Estimated by a model fitted to DFT

I41/amd Sn(110) on Pm-3m ScPd3(100)
functional: ML-estimated r²SCAN+rVV10
work of separation: 2.9 J/m²